Estimates, from a fitted model

# ML-estimated index of refraction; ML-estimated room-temperature thermal conductivity [W m⁻¹ K⁻¹]
CrS3: 3.3, 5.2
CsZnCl3: 1.6, 0.61
B2Fe3O6: 1.9, 4.02
AgAsH8C4Se2O3: 1.9, 1.05
Mg(YS2)2: 2.3, 3.39
andalusite-type Al2GeO5: 1.7, 6.1
N2Na8PtF6: 1.6, 1.85
K2SrC2O6 (space group R-3m): 1.6, 1.44
NaHf2As3O12: 1.7, 3.70
Pb2BrCl3: 2.3, 0.484
Sr2Co(SO3)3 (space group P-1): 1.7, 1.80
NbH4BrO4: 1.9, 1.59
K4Al2CSi4O15: 1.5, 1.95
CdI: 2.5, 0.74
KPtCl3: 1.8, 1.04
LiBrO3 (space group No. 173): 1.7, 1.47
Zn3(NdO3)2: 2.1, 3.14
SiNiO3 (space group R-3c): 1.8, 8.5
TcI4: 3.1, 0.97
KPdF5: 1.6, 1.52
AlHg3BBr3O12: 1.9, 0.91
Sc2Te2.88Se0.12 (space group Ia-3): 3.8, 1.50
CaBrI0.15F0.85: 1.8, 1.69
Ga2CuO4: 2.0, 6.2